Estimates for ideal, clean interfaces

| formula | method | remark | work of interfacial separation [J m⁻²] |
|---|---|---|---|
| P4/mmm TaRu(110) on P-3m1 Ta2C(0001) | ML-predicted r2SCAN+rVV10 | - | 5.59 |
| film of I4/mcm Hf2Si(211) on Pnma PtSi(100) | ML-predicted r2SCAN+rVV10 | - | 3.61 |
| film of F-43m GaAs(100) on I-42m Cu2CdGeSe4(001) | ML-predicted r2SCAN+rVV10 | - | 1.15 |
| film of I4/mmm In(001) on P-3m1 ZrS2(0001) | ML-predicted r2SCAN+rVV10 | this method failed a lab check: work of separation | 0.5 |
| film of Fm-3m NiSi2(111) on I41/amd Sn(101) | ML-predicted r2SCAN+rVV10 | - | 1.44 |
| Fm-3m NiSi2(111) on Fd-3m LaPt2(111) | ML-predicted r2SCAN+rVV10 | - | 2.76 |
| Cmcm LaRh(010) on P63/mmc Os(0001) | ML-predicted r2SCAN+rVV10 | - | 3.06 |
| film of P-6m2 TaN(11-20) on Fd-3m LaNi2(111) | ML-predicted r2SCAN+rVV10 | - | 3.36 |
| film of Fd-3m YRh2(111) on Fm-3m SnTe(100) | ML-predicted r2SCAN+rVV10 | this method failed a lab check: work of separation | 2.71 |
| Pm-3m ScRh3(111) on P6/mmm ThIr5(0001) | ML-predicted r2SCAN+rVV10 | - | 5.06 |
| Fd-3m Si(110) on I-42d ZnSiAs2(110) | ML-predicted r2SCAN+rVV10 | - | 2.52 |
| film of Pm-3n Nb3Sn(111) on Fm-3m AcH2(111) | ML-predicted r2SCAN+rVV10 | - | 2.22 |